Approximate values from a learned model for known or invented materials (not simulated directly):

We ran ML-HSE06+SOC on MgS0.4375Se0.5625/Hg0.0625Zn0.9375Se0.875Te0.125 on MgS0.5Se0.375Te0.125(001) and found that its predicted second layer's gap is 1.8 eV.

When B4SeS5 in Pmmn is calculated with ML-r2SCAN+SOC, the r2SCAN gap with the coupling is 1.9 eV.

We ran ML-r2SCAN+rVV10 shifted to the HSE06 gap on orthorhombic CsLiSrBr4 in Pmm2 and found that its predicted onset above band gap is 0.20 eV.

We ran ML-r²SCAN on Ca8MgGa2 in C2/m and found that its resistivity times mean free path is 44 ×10⁻¹⁶ Ω m².

We ran ML-r2SCAN+rVV10 shifted to the HSE06 gap on tetragonal CsCl2F in P4/mmm and found that its direct absorption at 589 nm is 0 per μm.

We ran ML-r2SCAN+rVV10 with HSE06 band edges on arsenic-site phosphorus (PAs) in monoclinic GeSi2As3 in C2/m (Δμ at the growth limit of lowest defect ΔHf) (remark: further charges may be stable) and found that its formation energy with Fermi level at valence band top (charge 0) is 0.0 eV.

When orthorhombic RbHg(OFeS)3 in Pnma is calculated with ML-r2SCAN shifted to the HSE06 gap, the direct absorption at 589 nm is 0 per μm.

When tetragonal CaHfWO6 in P42nm is calculated with ML-r²SCAN, the electronic polarisability is 15 Å³ per formula unit.